# Neural-network predictions for real and hypothetical materials (not first-principles results)

| formula | symmetry | theory | spin splitting ΔE_VB [meV] |
|---|---|---|---|
| N₁₀H₂F₄O₂Te | P-1 | ML-r2SCAN+SOC | 0.00 |